Task: estimate the ML-r2SCAN shifted to the HSE06 gap result for BaSr$_2$(O$_2$)$_3$ (space group C2/m, #12).
Answer: birefringence at 589 nm 0.113

Q: What does ML-r2SCAN shifted to the HSE06 gap give for CaMgUO$_5$ (space group Pm, #6)?
A: The birefringence at 589 nm is 0.053.

Task: estimate the ML-r2SCAN shifted to the HSE06 gap + spin-orbit coupling result for Ni$_3$As$_2$S$_8$ (space group P$\bar{3}$m1, #164).
Answer: birefringence at 589 nm 0.28

Q: What does ML-r2SCAN+rVV10 shifted to the HSE06 gap give for Ba$_2$SbI (space group R$\bar{3}$m, #166)?
A: The birefringence at 589 nm is 0.111.

Q: What does ML-r2SCAN+rVV10 shifted to the HSE06 gap give for BaSnS$_3$ (space group Pnma, #62)?
A: The birefringence at 589 nm is 0.186.

Q: What does ML-r2SCAN shifted to the HSE06 gap give for SrAg$_2$Nb$_2$O$_7$ (space group Imm2, #44)?
A: The birefringence at 589 nm is 0.062.

Q: What does ML-r2SCAN shifted to the HSE06 gap give for Li$_2$NbOF$_5$ (space group I$\bar{4}$m2, #119)?
A: The birefringence at 589 nm is 0.127.

Task: estimate the ML-r2SCAN shifted to the HSE06 gap result for CsLa$_2$ZnTe$_4$I (space group I4/mcm, #140).
Answer: birefringence at 589 nm 0.162

Q: What does ML-r2SCAN shifted to the HSE06 gap give for Sr$_4$Mn$_3$NiO$_{16}$ (space group I$\bar{4}$m2, #119)?
A: The birefringence at 589 nm is 0.41.

Q: What does ML-r2SCAN shifted to the HSE06 gap give for Sr$_2$C$_3$ (space group Fdd2, #43)?
A: The birefringence at 589 nm is 1.11.

Task: estimate the ML-r2SCAN+rVV10 shifted to the HSE06 gap result for CH$_7$Cl$_5$P$_6$O$_2$S (space group P$\bar{1}$, #2).
Answer: birefringence at 589 nm 0.124

Q: What does ML-r2SCAN+rVV10 shifted to the HSE06 gap give for Ca$_5$Te$_2$Se$_2$S (space group P2$_1$, #4)?
A: The birefringence at 589 nm is 0.0116.

Task: estimate the ML-r2SCAN+rVV10 shifted to the HSE06 gap result for C$_{28}$H$_{10}$Pd$_{10}$ (space group P$\bar{1}$, #2).
Answer: birefringence at 589 nm 0.84

Task: estimate the ML-r2SCAN+rVV10 shifted to the HSE06 gap result for AgAsS$_3$ (space group P4$_2$/mnm, #136).
Answer: birefringence at 589 nm 0.34

Q: What does ML-r2SCAN shifted to the HSE06 gap + spin-orbit coupling give for Na(NH$_3$)Br (space group P2$_1$, #4)?
A: The birefringence at 589 nm is 0.0222.

Task: estimate the ML-r2SCAN+rVV10 shifted to the HSE06 gap result for Ca$_3$MgSe$_4$ (space group P4/mmm, #123).
Answer: birefringence at 589 nm 0.0036

Task: estimate the ML-r2SCAN shifted to the HSE06 gap result for potassium perrhenate (KReO$_4$) (space group I4$_1$/amd, #141).
Answer: birefringence at 589 nm 0.0137

Task: estimate the ML-r2SCAN shifted to the HSE06 gap result for CaAgLaO$_3$ (space group P2$_1$/m, #11).
Answer: birefringence at 589 nm 0.075

Task: estimate the ML-r2SCAN+rVV10 shifted to the HSE06 gap result for CsLaGeS$_4$ (space group P2$_1$/m, #11).
Answer: birefringence at 589 nm 0.095

Q: What does ML-r2SCAN+rVV10 shifted to the HSE06 gap give for C$_9$H$_{21}$Cl$_2$Br$_3$ORh (space group P$\bar{1}$, #2)?
A: The birefringence at 589 nm is 0.097.

Q: What does ML-r2SCAN shifted to the HSE06 gap give for YScTeO$_6$ (space group P$\bar{3}$1c, #163)?
A: The birefringence at 589 nm is 0.071.

Q: What does ML-r2SCAN+rVV10 shifted to the HSE06 gap give for BaPb$_2$I$_6$ (space group P$\bar{3}$1m, #162)?
A: The birefringence at 589 nm is 0.057.

Task: estimate the ML-r2SCAN shifted to the HSE06 gap result for Zn$_3$RhF$_9$ (space group Cc, #9).
Answer: birefringence at 589 nm 0.035

Task: estimate the ML-r2SCAN+rVV10 shifted to the HSE06 gap result for La(NO3)3 (space group P21/c).
Answer: birefringence at 589 nm 0.125